| crystal | theory | remark | Young's modulus [GPa] |
|---|---|---|---|
| glassy Co92Hf8 | ML-DFT (r2SCAN) | a learned potential made the glass; the modulus is about 15% above a fully relaxed glass's | 156 |
| B0.49Al0.37Si0.14O1.142N0.285 glass | ML-r2SCAN+rVV10 | a learned potential made the glass | 92 |
| Mg6Te86Sb8 glass | ML-r2SCAN+rVV10 | a learned potential made the glass | 21 |
| Ge26Se28Te46 glass | ML-r2SCAN+rVV10 | a learned potential made the glass | 18 |
| 42.4HfO2-21.2Al2O3-36.4MgO glass (mol%) | ML-r2SCAN+rVV10 | a learned potential made the glass | 144 |
| Ga34Si17Se49 glass | ML-r2SCAN+rVV10 | a learned potential made the glass | 44 |
| 63.9Ta2O5-36.1GeO2 glass (mol%) | ML-r2SCAN+rVV10 | a learned potential made the glass | 86 |
| amorphous Ge27S48Te25 | ML-r2SCAN+rVV10 | a learned potential made the glass | 17 |